Machine-learning estimates, not calculations

According to ML-r2SCAN+rVV10, TaIr3(111) grown on B13C2(0001) has a separation work of 5.59 J/m².
According to ML-r2SCAN+rVV10, Ca(110) grown on Ti2AlC(0001) has a separation work of 1.86 J/m².
At the ML-r2SCAN+rVV10 level, the Ta3N5(011) (pseudobrookite structure)/CuPd(110) interface (remark: this method failed its lab check) shows an ideal work of separation (W_sep) of 1.76 J/m².
According to ML-r2SCAN+rVV10, NiTe2(0001) grown on NaF(100) (remark: this method failed a lab check: work of separation) has a separation work of 0.22 J/m².
According to ML-r2SCAN+rVV10, Cmcm YSi(010) on P63/mmc Cr2AlC(10-10) has a separation work of 1.7 J/m².
At the ML-r2SCAN+rVV10 level, LaTe(100) grown on YF3(010) (remark: this method failed a lab check: work of separation) shows a separation work of 0.4 J/m².
At the ML-r2SCAN+rVV10 level, Ta3B2(110) grown on PdCoO2(0001) shows a separation work of 5.72 J/m².
According to ML-r2SCAN+rVV10, BaAg5(11-21) grown on YbHg(110) has a separation work of 1.67 J/m².
At the ML-r2SCAN+rVV10 level, SrRuO3(100) grown on Zr5Te4(100) shows a separation work of 2 J/m².
At the ML-r2SCAN+rVV10 level, TiSi2(010) (Cmcm) grown on LaRh2(100) shows a separation work of 3.78 J/m².
According to ML-r2SCAN+rVV10, CoGa(110) grown on Ru5Si3(110) has a separation work of 3.96 J/m².
According to ML-r2SCAN+rVV10, cubic TaN(100) grown on PtAs2(100) (remark: this method failed a lab check: work of separation) has a separation work of 2.5 J/m².
According to ML-r2SCAN+rVV10, Dy(0001) grown on Zr5Te4(110) has a separation work of 1.77 J/m².
According to ML-r2SCAN+rVV10, Fe(111) grown on CrB(010) has a separation work of 4.52 J/m².
According to ML-r2SCAN+rVV10, CuAl2(101) grown on FeP2(010) (remark: this method failed a lab check: work of separation) has a separation work of 2.11 J/m².
According to ML-r2SCAN+rVV10, TaN(10-10) (P-6m2) grown on HoRh(110) has a separation work of 2.62 J/m².